Throughout this document, values are a machine-learned model's estimates of what the named functional would produce, not calculations or measurements. Some random noise has been added.

Checked the surrogate r2SCAN relaxed separation work (lower of the values for leaving the impurity on the film or on the substrate) for the platinum(111)/zirconia(210) (polar orthorhombic hafnia structure) junction incorporating a sheet density of 8.6e14 nitrogen atoms per cm² (remark: not checked against measurements) and got about 0.0 J/m².
Surrogate r2SCAN | a layer of gallium(010) on a substrate of thorium dioxide (110) (fluorite type) with 1.1e15 atoms/cm² of hydrogen sandwiched between them (remark: not checked against measurements) | work of adhesion (energy per area to part the interface into relaxed surfaces, leaving the impurity where the energy is lower) | 0.7 J/m²
Modelling the nickel monoaluminide (110)/tungsten monoboride (112) (α-MoB type) stack with 4.3e14 titanium atoms per square centimetre between the layers (remark: this method has passed no lab check, and failed one on pairs that react) with surrogate r²SCAN+rVV10, one finds that the relaxed separation work is 2.6 J/m².
Checked the surrogate r²SCAN+rVV10 work of separation (relaxed separated slabs minus the joined interface, per unit area, with the impurity on its preferred side) for the silver(111)/C-terminated tungsten carbide (0001) (tungsten carbide type) junction incorporating hydrogen at 0.86 monolayer coverage (remark: this method has passed no lab check, and failed one on pairs that react) and got 0.6 J/m².
For iridium(111) in contact with osmium dioxide (110) (rutile type) across an interface containing sulfur at 0.40 monolayer coverage (remark: not checked against measurements), surrogate r2SCAN gives the separation energy per unit area (after relaxation, impurity kept on the side that minimizes the energy) as 0.4 J/m².
With surrogate r²SCAN+rVV10, the work of separation (relaxed, with the impurity staying on whichever surface gives the lower energy) for indium(101) deposited over 3.6 atoms of oxygen per square nanometre on hafnium oxide (101) (tetragonal zirconia structure) (remark: this method failed a lab check: a work of adhesion's change between two substrates) is about 1.26 J/m².
The surrogate r2SCAN data give the work of adhesion (energy per area to part the interface into relaxed surfaces, leaving the impurity where the energy is lower) for zinc(0001) on silica(100) (rutile structure) with an amount of sulfur equivalent to 0.20 ML between them (remark: not checked against measurements) as 0.07 J/m².
Surrogate r2SCAN | a layer of gold(001) on a substrate of C-terminated tungsten carbide (0001) (tungsten carbide type) with 6.8e14 atoms/cm² of chlorine sandwiched between them (remark: not checked against measurements) | relaxed separation work | 0.4 J/m²
In the case of an overlayer of gold(001) on PtCoO2(01-12) (delafossite type) with 8.1 atoms of oxygen per square nanometre at the buried interface (remark: not checked against measurements), the relaxed separation work (lower of the values for leaving the impurity on the film or on the substrate) from surrogate r2SCAN is 1.0 J/m².
For the work of separation (relaxed separated slabs minus the joined interface, per unit area, with the impurity on its preferred side) of platinum(111) on Ga-terminated Ti2GaC(0001) (211 MAX type) with an amount of oxygen equivalent to 0.78 ML trapped beneath the film (remark: not checked against measurements), surrogate r2SCAN yields 0.4 J/m².
